Surrogate-model predictions

We ran ML-HSE06 hybrid DFT on Cu on Hf's site next to Si on O's site in monoclinic HfO2 [P21/c] and found that its pair binding energy (Cu(Hf)⁻¹ + Si(O)⁺⁶ ⇌ (Cu(Hf)–Si(O))⁺⁵, isolated defects minus complex) is 4.1 eV.